Estimates, from a fitted model

La3FeBS7 [P63]    ML-estimated enthalpy of formation from the elements    -1.8 eV/atom
Per our discussion, Zn3Sn2Te6 has an ML-estimated thermal conductivity of 0.93 W m⁻¹ K⁻¹.
At 300 K, Si0.05Zr0.95W2O8 has an ML-estimated band gap of 3.93 eV.
Short answer: ML-estimated total thermal conductivity of Ca0.92Mn0.08CO3 is 2.2 W/mK.
Under ambient conditions, ErCoP3O10 has an ML-estimated energy of formation of -2.54 eV/atom.
The ML-estimated modulus of compression shown by Ho2FeC4 (Ibam) is 140 GPa.
Caption: ZrTiCoRu unit cell. ML-estimated incompressibility: 166 GPa.
The ML-estimated enthalpy of formation from the elements of LiClO3 lies near -0.88 eV/atom.